The ML-estimated Debye temperature of Ba2Y(NaO2)4 [Cmmm, No. 65] takes the value 317 K.

We study RbGaCoF6 (P4_2/mnm, No. 136), whose ML-estimated lattice constant is 7.77 Å.

Product: Rb2TiBe3Cl12
ML-estimated band gap: 4.43 electron-volts

Key facts about Zr3Ti4Zn3O17
• ML-estimated band-gap energy: 3.7 electron volts

Near room temperature, the ML-estimated band gap of Ca3.46Ho0.54Bi3 is 0.52 eV.

The ML-estimated mean atomic volume of K3RhAs4O13 (P-1, No. 2) takes the value 15.0 Å³.

Panel (b): ReRhW (P63/mmc), room-temperature ML-estimated lattice constant a 0.2925 nm.

This thesis concerns ZrCrGa, which has an ML-estimated formation energy of -0.54 eV/atom.

Take the ML-estimated forbidden gap of Li2MgTi3Se8 to be 0.51 eV.

Ba3Be2SiO7 shows an ML-estimated index of refraction of around 1.8.

Reminder to self: ML-estimated Debye temperature of Li2Ni3B = 398 kelvins.

Figure 3. Structure of NdTmCl, whose ML-estimated Debye temperature θ_D is 126 kelvin.

O0.8N0.2 has an ML-estimated highest zone-centre phonon frequency of 2000 cm⁻¹.

A: InFeF4 has an ML-estimated bulk modulus of 76 GPa.

The ML-estimated bandgap of RbTi2ZnBiS7 is of order 1.3 eV.

Does anyone have the ML-estimated band gap energy of Ba6B6Ga6P2O29 handy?
It's 4.68 eV.